Values estimated by a neural network for possibly hypothetical materials:

Formula	Space group	Case	Method	Remark	Result
HfNb3C3N	P4/mmm	(102) surface	ML-r²SCAN	-	workfunction 3.34 eV
(101̄0)-oriented Co₃Ga surface	P6₃/mmc	-	ML-BEEF-vdW, on RPBE's structures	-	E_ads(H) from BEEF-vdW -0.38 eV
amorphous Ge37Se51Nb12	-	-	ML-r²SCAN+rVV10	a learned potential made the glass	Young's modulus of elasticity 30.3 GPa
In0.125Al0.4375Ga0.4375Sb/In0.4375Ga0.5625Sb on GaSb(110)	-	-	ML-HSE06 with spin–orbit coupling	this method failed a lab check	CBO (In₀.₄₃₇₅Ga₀.₅₆₂₅Sb − In₀.₁₂₅Al₀.₄₃₇₅Ga₀.₄₃₇₅Sb) -0.38 eV
(0 0 1)-oriented PbS₅ surface	P2₁/m	-	ML-r²SCAN+rVV10	-	valence band maximum below the vacuum level 5.25 eV
Al₃Cu₁₀Ni₃B₃O₂₀	P3̄m1	-	ML-r²SCAN+U	-	predicted energy gap 0.06 eV
stack with a mixed oxide of barium (50%) and tungsten (50%) between amorphous SiO₂ and amorphous HfO₂	-	-	ML-r²SCAN	a learned potential made the glass; this method failed a lab check; the HfO2 is largely crystalline	threshold voltage shift ΔV_th -0.815 V
Cu with As in solid solution (700 K)	-	-	ML-r²SCAN	-	free energy change per solute atom on segregation from the bulk to grain boundaries -0.59 eV
NiAgB₄	Cmmm	-	ML-r²SCAN	-	ω_p 4.22 eV
MgF₂ (100) with a CuZn (110) overlayer	-	-	ML-r²SCAN+rVV10 with HSE06 band edges	-	n-type SBH 2.70 eV
(0 0 1)-oriented SrGd₂CdO₅ surface	Pnma	-	ML-r²SCAN	-	valence band maximum below the vacuum level 4.76 eV
CuZn2InSe4	I-42m	F on Se's site, in the growth that favours it most	ML-r²SCAN with HSE06 band edges	further charges may be stable	energy of defect formation with the Fermi level at the gap centre 1.33 eV
Ca₃Mo₂O₉	C2/c	-	ML-HSE06	-	high-frequency dielectric constant ε_∞ 4.38
BaZrMoO₆	P3̄1c	diffusion of interstitial barium, ion charge: 2, path: the easiest	ML-r²SCAN on a learned potential's paths	-	activation barrier for hopping 0.65 eV
Pm3̄m Ni₃Ge (100)/Im3̄m W (110) junction	-	-	ML-r²SCAN+rVV10	this method failed a lab check	separation work 5.79 J/m^2
Ga₀.₅In₀.₅As/Al₀.₃₇₅Ga₀.₆₂₅As₀.₅₆₂₅Sb₀.₄₃₇₅ heterojunction, coherently strained to (001)-oriented InP	-	-	ML-HSE06 with spin–orbit coupling	this method failed a lab check	VBO (In₀.₅Ga₀.₅As − Al₀.₃₇₅Ga₀.₆₂₅As₀.₅₆₂₅Sb₀.₄₃₇₅) -0.18 eV
copper(I) thiocyanate	R3m	nickel incorporated on the sulfur sublattice	ML-HSE06	further charges may be stable	E(−1/0) - E_VBM 1.35 eV
bilayer PdO2	-	-	ML-r²SCAN+rVV10	this method failed a lab check	interfacial work of separation 0.384 J/m^2
Y10Te5C2Se5	R3m	-	ML-r²SCAN	-	direction-averaged coefficient of linear thermal expansion (CLTE) at 300 K 10.8 ppm/K
PtTi29N40	P1	-	ML-r²SCAN	-	shear modulus μ 126 GPa
CdSnSe₂S	C222₁	-	ML-r²SCAN	-	predicted energy gap 1.31 eV
K₂In₄O₇	P3̄1m	potassium–indium anti-site defect pair, charge: 0	ML-r²SCAN	-	site-exchange energy for two neighboring atoms 2.80 eV
amorphous Mg3Sb4As5S88	-	-	ML-r²SCAN+D3	a learned potential made the glass	E_form -0.02 eV/atom
(011̄2)-oriented Pt₂AgCd surface	R3̄m	-	ML-r²SCAN+rVV10	-	workfunction 4.76 eV